# Machine-learning estimates (not simulated directly)

When SrAl2(P2O7)2 (C2/c) is calculated with ML-r²SCAN shifted to the HSE06 gap, the photon energy at which the direct absorption coefficient reaches 10 μm⁻¹ is 9.21 eV. When MnCu3Ni12Te32 (R-3m) is calculated with ML-r²SCAN, the mass per unit volume is 7.15 g/cm3.